However they are worded, all statements below give machine-learned estimates of the named method's results, not calculations or measurements. Some random noise has been added.

ML-estimated r2SCAN solute segregation energy (energy with the dopant at its preferred interface site less that with it in the semiconductor) for an extra hafnium atom between lattice sites sitting between the Ni₂B (relaxed from COD 1511265) film and the Si(001) surface (remark: an idealized interface): -2.28 eV.
Property: interface segregation energy (referenced to the dopant inside the semiconductor, negative if the best interface site attracts it); system: the Au/Si(111) interface with an extra sodium atom between lattice sites (remark: an idealized interface); ML-estimated r2SCAN value: -2.62 eV.
The ML-estimated r2SCAN segregation energy per atom (most stable interface position minus a position inside the semiconductor) for the YPd₃ (relaxed from COD 1522384)/Si(001) interface with a substitutional carbon atom (remark: an idealized interface) is about -0.83 eV.
Our ML-estimated r2SCAN estimate of the interface segregation energy for an interstitial niobium atom at the junction of Ni₃Ge and Ge(001) (remark: an idealized interface) is -2.7 eV.
For an interstitial hydrogen atom at the interface that Si(111) forms with Mo₃Ga (relaxed from COD 4003990) (remark: an idealized interface), ML-estimated r2SCAN gives the interface segregation energy (referenced to the dopant inside the semiconductor, negative if the best interface site attracts it) as about -1.0 eV.
Entry for a-Ga₀.₉Al₀.₁O₁.₅ on Si(001) with carbon at a site normally held by Si at the interface (remark: an idealized interface; a learned potential made the glass): ML-estimated r2SCAN segregation energy (final minus initial energy as the dopant leaves the semiconductor interior for the best interface site) = about -1.0 eV.
The segregation energy (energy change on moving the dopant from inside the semiconductor to its most stable interface site) for an interface between VIr₃ and Si(111) containing aluminum at an interstitial site (remark: an idealized interface), according to ML-estimated r2SCAN, is -2.5 eV.
